Cs3RbGe3Te8Pb9 (P-1) by ML-r2SCAN+rVV10 → B0 20.1 GPa
CsKMg2P2 (P4mm) by ML-r2SCAN+rVV10 → B0 29.7 GPa
CuBe8Al7Si8N24 (P1) by ML-r2SCAN → B0 221 GPa
HfCoPdZn (F-43m) by ML-r2SCAN → B0 159 GPa